Estimates, from a fitted model

ML-estimated band gap [eV]:
K$_3$Ga$_3$Sn$_7$Se$_{20}$, 1.96
AlGaBi$_4$S$_9$, 1.53
La$_5$Cu$_{6.25}$Ni$_{0.08}$S$_7$O$_4$, 1.93
RbAg$_2$SbS$_3$, 2.14
K$_2$MoH$_6$WO$_{10}$, 4.17
Ag$_2$Sr$_{0.99}$Mg$_{0.01}$GeS$_4$, 1.81
Li$_{0.8}$Zn$_{0.4}$Ge$_{1.6}$Ga$_{0.2}$N$_3$, 3.50
Se3Sr2Zn, 2.80